Surrogate-model predictions

Q: What does ML-predicted HSE06 give for Be on Al's site next to Sc on Al's site in alpha-Al2O3 (space group R-3c) (remark: shallow levels aren't counted)?
A: The (+/0) level relative to the valence band maximum is 0.92 eV.

Task: estimate the ML-estimated HSE06 result for Ga_O–W_Zr in monoclinic ZrO₂ (remark: shallow levels aren't counted).
Answer: (+/0) level relative to the valence band maximum 3.25 eV

Task: estimate the ML-estimated HSE06 result for F_O–Beᵢ in m-HfO₂ (remark: shallow levels aren't counted).
Answer: (-/3-) level relative to the valence band maximum 5.61 eV

Task: estimate the surrogate HSE06 result for Be_Al–Zn_Al in rhombohedral AlLaO₃ (remark: shallow levels aren't counted).
Answer: (+/0) level relative to the valence band maximum 0.51 eV

Q: What does ML-estimated HSE06 give for F on N's site next to S on N's site in BN (space group F-43m) (remark: shallow levels aren't counted)?
A: The (0/-) level relative to the valence band maximum is 4.81 eV.

Task: estimate the surrogate HSE06 result for C on Si's site next to Cu on Si's site in alpha-quartz SiO2 (space group P3221) (remark: shallow levels aren't counted).
Answer: (0/-) level relative to the valence band maximum 2 eV

Task: estimate the ML-estimated HSE06 result for Ca_In–v_O in bixbyite In₂O₃ (space group Ia-3) (remark: shallow levels aren't counted).
Answer: (2+/+) level relative to the valence band maximum 0.07 eV

Task: estimate the ML-estimated HSE06 result for Ga_As–Ge_Ga in GaAs (remark: shallow levels aren't counted).
Answer: (0/-) level relative to the valence band maximum 0.39 eV

Q: What does ML-estimated HSE06 give for As_N–Ti_Al in AlN (remark: shallow levels aren't counted)?
A: The (3+/2+) level relative to the valence band maximum is 0.22 eV.

Task: estimate the estimated HSE06 result for W on Hf's site next to interstitial Co in HfZrO4 (space group Pc) (an ordered alloy) (remark: shallow levels aren't counted).
Answer: (2+/+) level relative to the valence band maximum 3.24 eV

Task: estimate the ML-predicted HSE06 result for Al_W–B_W in 2H-WSe₂ (remark: shallow levels aren't counted).
Answer: (0/-) level relative to the valence band maximum 0.38 eV

Task: estimate the surrogate HSE06 result for Ca_Zn–v_Zn in ZnO (remark: shallow levels aren't counted).
Answer: (0/-) level relative to the valence band maximum 0.8 eV

Q: What does estimated HSE06 give for Ag_Y–Hᵢ in C-type Y₂O₃ (remark: shallow levels aren't counted)?
A: The (2+/+) level relative to the valence band maximum is 0.2 eV.

Task: estimate the estimated HSE06 result for Cu on Mg's site next to Na on Mg's site in MgO (space group Fm-3m) (remark: shallow levels aren't counted).
Answer: (-/2-) level relative to the valence band maximum 4.14 eV

Q: What does ML-estimated HSE06 give for P_In–Zn_Ga in ZnGaInO₄ (space group P2/m) (ordered arrangement of the alloy atoms) (remark: shallow levels aren't counted)?
A: The (2+/+) level relative to the valence band maximum is 0.17 eV.

Task: estimate the ML-estimated HSE06 result for C_O–N_O in C-type Sc₂O₃ (remark: shallow levels aren't counted).
Answer: (+/-) level relative to the valence band maximum 3.8 eV

Q: What does ML-predicted HSE06 give for As_O–Mg_Ge in argutite (GeO₂) (remark: shallow levels aren't counted)?
A: The (5+/3+) level relative to the valence band maximum is 0.76 eV.